Surrogate-model predictions.

* Ca4La2Co6CuAg2 [Immm, no. 71]: ML-HSE06 predicted band gap 0.0 eV
* LiMg6AlO8 [Fm-3m, no. 225]: ML-HSE06 predicted band gap 7.2 eV
* Hf4O5 [P63mc, no. 186]: ML-HSE06 predicted band gap 0.0 eV
* GeCr2Te4 [R3m]: ML-HSE06 predicted band gap 0.0 eV
* AgPt2S3 [P-3m1, no. 164]: ML-HSE06 predicted band gap 0.9 eV
* Re2PS4I2 [P1, no. 1]: ML-GW (G₀W₀@r2SCAN) predicted band gap 2.4 eV
* Li5Ca4BaSiPN8 [Pm]: ML-PBE0 predicted band gap 3.6 eV
* Mn3Si2Se6 [P-31c, no. 163]: ML-DD-r2SCANH with spin-orbit coupling predicted band gap 2.3 eV